Surrogate-model predictions

Compound	Symmetry	System	Method	Remark	Result
bixbyite In2O3	Ia-3	Mo on In's site next to W on In's site	ML-DFT-HSE06	shallow levels aren't counted	transition level ε(5+/4+) measured down from the CBM 1.26 eV
theta-aluminum(III) oxide	-	Zr substituting for Al next to As substituting for Al	ML-estimated DFT-HSE06	shallow levels aren't counted	transition level ε(-/2-) measured down from the CBM 0.44 eV
β-gallium sesquioxide	C2/m	interstitial O next to Be substituting for Ga	estimated DFT-HSE06	shallow levels aren't counted	transition level ε(-/3-) measured down from the CBM 0.31 eV
α-quartz germanium(IV) oxide	P3₁21	S substituting for O next to La substituting for Ge	surrogate DFT-HSE06	shallow levels aren't counted	transition level ε(+/0) measured down from the CBM 2.88 eV
sinoite (disilicon dinitride oxide)	-	P substituting for Si next to As substituting for N	ML-estimated DFT-HSE06	shallow levels aren't counted	transition level ε(-/3-) measured down from the CBM 0.59 eV
monoclinic HfO2	P21/c	Sr on Hf's site next to Te on O's site	ML-predicted DFT-HSE06	shallow levels aren't counted	transition level ε(2+/0) measured down from the CBM 3.81 eV
monoclinic ZrO2	P21/c	La on Zr's site next to a vacancy of Zr	surrogate DFT-HSE06	shallow levels aren't counted	transition level ε(3-/5-) measured down from the CBM 2.81 eV
indium gallium zinc oxide	P2/m	W substituting for Zn next to La substituting for Zn, an ordered alloy	ML-predicted DFT-HSE06	shallow levels aren't counted	transition level ε(4+/3+) measured down from the CBM 1.2 eV
2H-moly disulfide	-	H interstitial next to the Cu interstitial	ML-DFT-HSE06	shallow levels aren't counted	transition level ε(2+/0) measured down from the CBM 1.12 eV
alpha-quartz silicon(IV) oxide	P3₂21	Cu interstitial next to Fe substituting for Si	surrogate DFT-HSE06	shallow levels aren't counted	transition level ε(+/0) measured down from the CBM 5.12 eV
bixbyite yttrium sesquioxide	-	Ti substituting for Y next to Al substituting for Y	ML-DFT-HSE06	shallow levels aren't counted	transition level ε(2+/+) measured down from the CBM 4.97 eV
hafnium(IV) silicate	I4₁/amd	Mn interstitial next to Fe substituting for Si	estimated DFT-HSE06	shallow levels aren't counted	transition level ε(+/0) measured down from the CBM 3.94 eV
4H-carborundum	P6₃mc	Te substituting for C next to S substituting for C	estimated DFT-HSE06	shallow levels aren't counted	transition level ε(4+/2+) measured down from the CBM 1.6 eV
CaF2	Fm-3m	N on F's site next to interstitial F	ML-estimated DFT-HSE06	shallow levels aren't counted	transition level ε(3+/2+) measured down from the CBM 8.68 eV
germanium-I	-	Mg at a substitutional site next to Mg at a substitutional site	ML-estimated DFT-HSE06	shallow levels aren't counted	transition level ε(-/2-) measured down from the CBM 0.57 eV
anatase titanium(IV) oxide	I4₁/amd	Na interstitial next to Te substituting for O	surrogate DFT-HSE06	shallow levels aren't counted	transition level ε(7+/5+) measured down from the CBM 2.28 eV
c-elemental silicon	-	Li interstitial next to the Co interstitial	ML-predicted DFT-HSE06	shallow levels aren't counted	transition level ε(2+/+) measured down from the CBM 0.46 eV
cubic BAs	F-43m	Cu on B's site next to interstitial O	surrogate DFT-HSE06	shallow levels aren't counted	transition level ε(+/0) measured down from the CBM 1.81 eV
zinc blende gallium monoarsenide	F-43m	Na substituting for Ga next to N substituting for As	ML-DFT-HSE06	shallow levels aren't counted	transition level ε(-/2-) measured down from the CBM 1.02 eV
zinc blende boron nitride	-	O interstitial next to F substituting for N	ML-DFT-HSE06	shallow levels aren't counted	transition level ε(0/-) measured down from the CBM 0.57 eV
rutile tin(IV) oxide	P4₂/mnm	Se substituting for O next to Mg substituting for Sn	surrogate DFT-HSE06	shallow levels aren't counted	transition level ε(0/-) measured down from the CBM 0.69 eV
zinc blende gallium monophosphide	F-43m	C interstitial next to Na substituting for Ga	surrogate DFT-HSE06	shallow levels aren't counted	transition level ε(+/0) measured down from the CBM 2.12 eV
wurtzite aluminium nitride	-	Mn interstitial next to a N monovacancy	ML-estimated DFT-HSE06	shallow levels aren't counted	transition level ε(2+/+) measured down from the CBM 2.99 eV
A-type lanthanum sesquioxide	-	In substituting for La next to C substituting for La	ML-predicted DFT-HSE06	shallow levels aren't counted	transition level ε(5-/6-) measured down from the CBM 0.3 eV
C	Fd-3m	N on C's site next to Pt on C's site	estimated DFT-HSE06	shallow levels aren't counted	transition level ε(+/0) measured down from the CBM 3.48 eV
tetragonal tin(II) oxide	-	Zn substituting for Sn next to Sc substituting for Sn	ML-estimated DFT-HSE06	shallow levels aren't counted	transition level ε(0/-) measured down from the CBM 0.36 eV